# ML estimates (not calculations)

With ML-DFT (r2SCAN), we obtain for the neutral v_Ti defect in Ti₆S (P-31c) (Ti-rich) a ΔEf of 2.24 eV.
With ML-DFT (r2SCAN), we obtain for Sr₃Y₄O₉(10-10) surface (R-3c) an ionization potential of 4.36 eV.
With ML-DFT (r2SCAN), we obtain for Rb₂Lu₃InO₇ (I-4m2) an effective mass of electrons of 0.47 mₑ.
Calculations on CrW₃Se₄Br₇F₆ (R-3m) with ML-r2SCAN+U+rVV10 yield a predicted bandgap energy of 1.54 eV.
Calculations on the junction between GaAs and InₓGa₁₋ₓP (x = 0.9375), (001) orientation, at the in-plane lattice constant of InP with ML-HSE06 with spin–orbit coupling (remark: this method failed a lab check) yield a VBM of GaAs relative to In₀.₉₃₇₅Ga₀.₀₆₂₅P of 0.59 eV.
Calculations on 1L BiOBr supported on Sb(01-12) with ML-r2SCAN+rVV10 with HSE06 band edges (remark: this method failed a lab check) yield a Schottky barrier Φn of -0.29 eV.
Calculations on Ag in dilute solid solution in zirconium (P6₃/mmc) with ML-DFT (r2SCAN) yield an enthalpy of dissolution of the solute from its elemental form of 0.29 eV.
With ML-r2SCAN+D3, we obtain for a-Te-S-Ge-Sb-As (35 at.% S, 10 at.% Ge, 10 at.% Sb and 9 at.% As, balance Te) (remark: a learned potential made the glass) an energy of formation of -0.07 eV/atom.
Calculations on KNaTh₂Ag₂As₄ (Cmmm) with ML-DFT (r2SCAN) yield a heat of formation of -0.89 eV/atom.
Calculations on Bi2CoSnO6 (Pc) with ML-r2SCAN+U and HSE06 yield a static dielectric constant of 39.4.
Calculations on DyZrSb(001) surface (I4/mmm) with ML-DFT (r2SCAN) yield an E_surf of 0.91 J m⁻².
Calculations on Ba₂YAg₃Bi₄ (P31m) with ML-r2SCAN+rVV10 yield a predicted bandgap energy of 0.00 eV.